Surrogate-model predictions for known or invented materials:

According to ML-r2SCAN with HSE06 band edges, chromium incorporated on the gallium sublattice in GaAlO₃ (space group Pna2₁, No. 33) (under the most favorable growth conditions for the defect) (remark: further charges may be stable) has an energy of defect formation with the Fermi level at the gap centre of 1.06 eV.